Rough figures, taken from calculations and perturbed at random

Formula; Symmetry; Case; Functional; Remark; Result
hafnon, HfSiO4; -; interstitial Co atoms in the +1 charge state, unpaired electrons: 2; approximate r2SCAN; By the program's test, r2SCAN's top is a crossing of two electronic states, and not a smooth saddle; long-range migration barrier (along [0 0 1]) 0.43 eV
SrTiO3; I4/mcm; interstitial As atoms, q = +3, tetragonal; approximate r2SCAN; At the highest saddle the closed shell isn't the lowest electronic state; kinetic barrier to long-range diffusion (in all three dimensions) 1.54 eV
GaSb; -; Ti_Ga–V_Ga pair with charge -2, zinc-blende; approximate r2SCAN; -; long-range migration barrier (in all three dimensions) 1.46 eV
β-Ga2O3; -; interstitial Mo atoms [+2], unpaired electrons: 2; approximate HSE06; In r2SCAN a form with the displaced host atom further from the guest, or the host further rearranged, lies up to 0.3 eV below the lowest compact form; migration barrier (along [0 1 0]) 1.44 eV
wurtzite ZnO; -; F interstitial [-1]; approximate r2SCAN; -; kinetic barrier to long-range diffusion (within the (0 0 1) plane) 0.48 eV
Ti; P63/mmc; vacancy-mediated Mg diffusion, hcp, on Ti's site, paired with a vacancy of Ti; approximate r2SCAN; -; long-range migration barrier (within the (0 0 1) plane) 0.69 eV
ZrSiO4; I41/amd; 0 state of Fe_i, zircon-type, unpaired electrons: 2; approximate HSE06; -; migration barrier (along [0 0 1]) 0.05 eV
3C-SiC; -; H_int [-1]; approximate r2SCAN; "The final single points moved r2SCAN's barrier by -0.21 eV, so it depends on the k-points, or on which electronic state a run finds; At the lowest form or the saddle a carrier is only weakly bound, and spreads over much of the supercell"; migration energy (in all three dimensions) 1.58 eV
rutile TiO2; -; W substituting Ti and migrating via a Ti vacancy with charge -2; approximate r2SCAN; -; migration barrier (along [0 0 1]) 1.59 eV
Ge; Fd-3m; C substituting Ge and migrating via a Ge vacancy with charge 0, diamond-cubic; approximate r2SCAN; "The final single points moved r2SCAN's barrier by -0.16 eV, so it depends on the k-points, or on which electronic state a run finds; At the lowest form or the saddle a carrier is only weakly bound, and spreads over much of the supercell"; migration enthalpy (in all three dimensions) 2.49 eV
Rh; Fm-3m; vanadium migration by the vacancy mechanism, fcc, on Rh's site, paired with a vacancy of Rh; approximate r2SCAN; -; migration barrier (in all three dimensions) 1.48 eV
zinc-blende ZnS; -; Si interstitial with charge 0; approximate r2SCAN; At the highest saddle the closed shell isn't the lowest electronic state; migration enthalpy (in all three dimensions) 1.16 eV
WSe2; P63/mmc; O atom at an interstitial site [0], bulk 2H; approximate HSE06; -; rate-limiting migration barrier (within the (0 0 1) plane) 1.36 eV
GaP; F-43m; interstitial Co diffusion, zinc-blende, charge 0, unpaired electrons: 1; approximate r2SCAN; The search reached its limit of time before it had tried every likely hop, so a lower path is likelier than usual; kinetic barrier to long-range diffusion (in all three dimensions) 0.08 eV
zinc-blende AlAs; -; In in interstitial configuration with charge +1; approximate r2SCAN; -; energy barrier for diffusion (excluding formation) (in all three dimensions) 0.46 eV
YOF; R-3m; migration of interstitial B, rhombohedral, charge +3; approximate HSE06; "In r2SCAN a form with the displaced host atom further from the guest, or the host further rearranged, lies up to 0.2 eV below the lowest compact form; In r2SCAN the search met a form with two or more host atoms on other elements' sites, 1.2 eV under the path's top"; diffusion barrier (within the (0 0 1) plane) 0.34 eV